Surrogate-model predictions

According to surrogate HSE06, Y migration by the vacancy mechanism in HfO2 (P21/c) (monoclinic, on Hf's site, paired with a vacancy of Hf, charge -5) has a diffusion barrier of 2.76 eV.
At the surrogate r2SCAN level, Sr substituting C and migrating via a C vacancy in the -4 charge state in SiC (P63mc) (4H) shows a migration energy of 4.24 eV.
According to ML-predicted r2SCAN, the +1 state of interstitially diffusing Pd in La2O3 (P-3m1) (hexagonal) has an energy barrier for diffusion (excluding formation) of 0.83 eV.
At the ML-predicted HSE06 level, the nearest-neighbour pair of Se at a site normally held by P and Se at a site normally held by P in zinc-blende GaP shows an equilibrium binding energy at the conduction band's bottom of -0.36 eV.
According to ML-HSE06, Zr in interstitial configuration in charge state +4 in WS2 (P63/mmc) (bulk 2H) has a migration enthalpy of 1.58 eV.
According to ML-predicted HSE06, As on interstitial sites in charge state +1 in Y2O3 (Ia-3) (bixbyite) has a diffusion barrier of 1.09 eV.
At the ML-predicted HSE06 level, B on Zr's site next to N on O's site in HfZrO4 (Pc) (an ordered alloy) (remark: shallow levels aren't counted) shows a location of ε(+1/-2) above the valence band edge of 2.49 eV.
According to ML-HSE06, As atom at an interstitial site [+3] in monoclinic ZrO2 has a migration barrier of 3.03 eV.
According to ML-predicted HSE06, a Fe interstitial beside Ge replacing a Hf atom in HfSiO4 (I41/amd) has a binding energy of the neutral pair of 1.24 eV.
At the surrogate HSE06 level, the nearest-neighbour pair of an extra C atom between lattice sites and Mg occupying one Ga site in hexagonal GaN shows a neutral-state association energy of 2.79 eV.
According to ML-hybrid DFT (HSE06), a pair made of a K interstitial defect and a vanadium interstitial defect in germanium (Ge) has a complex binding energy (energy cost of separating the pair) for Fermi energy at the conduction band edge of 0.41 eV.
According to ML-predicted HSE06, Lu atom at an interstitial site with charge +3 in GeO2 (P3121) (α-quartz) has an activation energy for migration of 0.7 eV.